Learned estimates of DFT results for possibly hypothetical materials.

With ML-r²SCAN+rVV10, we obtain for amorphous tungsten niobium oxynitride (Nb/(W+Nb) = 0.41, N/(N+O) = 0.06) (remark: a learned potential made the glass) a density of 4.92 g/cm³.

Calculations on amorphous Co58Si16Hf26 with ML-r²SCAN (remark: a learned potential made the glass) yield a density of 10.56 g/cm³.